Approximate values from a learned model for materials that may not exist (not calculations).

a-Ge₁₁S₈₉
functional: ML-r²SCAN+D3
remark: a learned potential made the glass
formation energy: -0.05 eV/atom

a-As₁₅Ge₁₂Se₇₃
functional: ML-r²SCAN+D3
remark: a learned potential made the glass
formation energy: -0.06 eV/atom

a-La₀.₇₇Al₀.₂₃O₁.₅
functional: ML-r²SCAN
remark: a learned potential made the glass
formation energy: -3.41 eV/atom

a-As₂₈Sb₁₀Te₆₂
functional: ML-r²SCAN+D3
remark: a learned potential made the glass
formation energy: 0.09 eV/atom

amorphous Si86V14 oxide
functional: ML-r²SCAN
remark: a learned potential made the glass
formation energy: -2.86 eV/atom

a-Si₀.₈₅La₀.₁₂Mg₀.₀₃OxNy (N/(N+O) = 0.19)
functional: ML-r²SCAN
remark: a learned potential made the glass
formation energy: -2.60 eV/atom

a-Al₀.₃₄Sc₀.₂₉Mg₀.₂₁Si₀.₁₆O₁.₄₇₅
functional: ML-r²SCAN
remark: a learned potential made the glass
formation energy: -3.22 eV/atom

amorphous Ta31Na28Si22La19 oxide
functional: ML-r²SCAN
remark: a learned potential made the glass
formation energy: -3.06 eV/atom

a-Se₉₂Si₈
functional: ML-r²SCAN+D3
remark: a learned potential made the glass
formation energy: -0.02 eV/atom

amorphous Si70Au30 oxide
functional: ML-r²SCAN
remark: a learned potential made the glass
formation energy: -2.47 eV/atom

a-As₂₇S₆₄Te₉
functional: ML-r²SCAN+D3
remark: a learned potential made the glass
formation energy: -0.01 eV/atom

a-Si₀.₄₈Sr₀.₃₄Ta₀.₁₈OxNy (N/(N+O) = 0.32)
functional: ML-r²SCAN
remark: a learned potential made the glass
formation energy: -2.44 eV/atom

a-Ge₀.₇₃W₀.₂₇OxNy (N/(N+O) = 0.26)
functional: ML-r²SCAN
remark: a learned potential made the glass
formation energy: -1.73 eV/atom

a-Ge₂₉S₇Se₅₇Si₇
functional: ML-r²SCAN+D3
remark: a learned potential made the glass
formation energy: -0.24 eV/atom

a-Al₀.₆₅Si₀.₃₅OxNy (N/(N+O) = 0.35)
functional: ML-r²SCAN
remark: a learned potential made the glass
formation energy: -2.33 eV/atom

a-Si₀.₅₇La₀.₄Ti₀.₀₃O₁.₈
functional: ML-r²SCAN
remark: a learned potential made the glass
formation energy: -3.29 eV/atom